A fitted model's guesses for possibly hypothetical materials.

When W(110) (Im-3m) deposited on YGe(010) (Cmcm), lattice match 3 is calculated with ML-r2SCAN+rVV10 (remark: this method failed a lab check), the work of separation W_sep is 3.0 J/m².

We ran ML-r2SCAN+rVV10 on C10H22O4 in P21/c, no. 14 and found that its electron band mass is 2.4 m0.

When TaPd2Se3 in bilayer form is calculated with ML-r2SCAN+rVV10 (remark: this method failed a lab check), the ideal work of separation is 0.37 J/m².

We ran ML-r2SCAN+rVV10 on Na2S(111) (Fm-3m) deposited on Ta2O5(100) (C2/c) (remark: this method failed a lab check) and found that its work of separation W_sep is 0.5 J/m².

We ran ML-r2SCAN+rVV10 on a learned potential's paths on tellurium hopping between interstitial positions in AgTe in Pnma, no. 62 (ion charge: 3, path: the easiest) and found that its migration energy ΔE_m is 0.2 eV.

When YPdW3O13 in P21, no. 4 is calculated with ML-r²SCAN, the static k value is 14.

When the Ga0.875In0.125N/Al0.75In0.25N interface on GaN(0001) is calculated with ML-HSE06+SOC (remark: this method failed a lab check), the VBO (In0.125Ga0.875N relative to In0.25Al0.75N) is 0.3 eV.

We ran ML-r²SCAN on ScNi2 on a β-Ga2O3(001) substrate and found that its interfacial energy per unit area (γ_int) is -2.0 J/m².

When TiTe2/ZrSe3 monolayer is calculated with ML-r2SCAN+rVV10 with HSE06 band edges (remark: this method failed a lab check), the n-type SBH is 0.5 eV.

We ran ML-r2SCAN+rVV10 on Rb2AgCu2 in Immm, no. 71 and found that its estimated VBM–CBM gap is 0.0 eV.

We ran ML-r2SCAN with HSE06 band edges on Ga on B's site in MgB7 in Imma (remark: further charges may be stable) and found that its E(+/0) - E_VBM is 0.5 eV.

When the (10-2) surface plane of C10H10BrNS in P-1, no. 2 is calculated with ML-r²SCAN, the E_vac − E_VBM is 5.3 eV.

When cobalt diphosphide in Pbca, no. 61 is calculated with ML-GW (G0W0@r2SCAN), the estimated VBM–CBM gap is 0.6 eV.

We ran ML-r2SCAN+rVV10 on the (110) surface of ScZn2GaFePN6 in Pmn21 and found that its surface formation energy is 1.8 J/m².

When Ti2Cu3In in P-3m1, no. 164 is calculated with ML-r²SCAN, the plasma frequency ω_p is 2.3 eV.

When In0.625Al0.375As0.3125Sb0.6875/Al0.125Ga0.875Sb on In0.3125Al0.6875Sb(001) is calculated with ML-HSE06+SOC (remark: this method failed a lab check), the VBO (In0.625Al0.375As0.3125Sb0.6875 relative to Al0.125Ga0.875Sb) is -0.3 eV.

We ran ML-r²SCAN on ZrSi on amorphous SiO2 (remark: a learned potential made the glass) and found that its unrelaxed W_sep is 1.3 J/m².

We ran ML-r²SCAN on crystalline Pt3Ru on an amorphous Al2O3 substrate (remark: a learned potential made the glass; this method failed a lab check) and found that its effective work function (EWF) is 5.5 eV.

When Cu(001) on SiO2(111) (α-cristobalite structure) is calculated with ML-r2SCAN+rVV10 with HSE06 band edges, the n-type SBH is 4.5 eV.

When the (100) surface plane of Ba5Ga6O14 in P21/c, no. 14 (from the bulk band edges) is calculated with ML-HSE06, the E_vac − E_VBM is 5.6 eV.

We ran ML-r2SCAN+rVV10 on amorphous HfMgON (32.7 at.% Hf, 7.2 at.% Mg, 35.5 at.% O and 24.7 at.% N) (remark: a learned potential made the glass) and found that its formation energy per atom is -2.8 eV per atom.

When amorphous Ti-Cu-Fe (28 at.% Cu and 22 at.% Fe, balance Ti) is calculated with ML-r²SCAN (remark: a learned potential made the glass), the density ρ is 6.3 g cm⁻³.

We ran ML-r²SCAN on a neutral Zn vacancy in MnRhPtZn in F-43m (Zn-rich) and found that its E_form is 2.4 eV.

We ran ML-r2SCAN+rVV10 on Rb12Bi4Te3S9 in P-1 and found that its estimated VBM–CBM gap is 1.8 eV.

We ran ML-RPBE on the (10-11) surface of AgAl3 in R-3m and found that its RPBE adsorption energy of N is -0.6 eV.

We ran ML-r2SCAN+U on SrGaFeO4 in C2221 and found that its electron band mass is 19 m0.

When BaNiBi2O5 in P213, no. 198 is calculated with ML-r2SCAN+U and HSE06, the static k value is 20.

When La4MoW3N12 in Pmn21, no. 31 is calculated with ML-HSE06, the ε_∞ is 7.8.

We ran ML-r²SCAN on Gd on an AlN(0001) substrate and found that its interfacial energy per unit area (γ_int) is 0.0 J/m².

When Mg2GaGe5Pt in P31m, no. 157 is calculated with ML-r²SCAN, the formation energy from the elements is -0.2 eV per atom.

When ScCo4Ge6 in I-42m, no. 121 is calculated with ML-r²SCAN, the bulk modulus is 148 GPa.

When Ia-3 AgSbF6(100) on R-3c Al2O3(0001) is calculated with ML-r2SCAN+rVV10 with HSE06 band edges, the VBO (AgSbF6 relative to Al2O3) is -0.9 eV.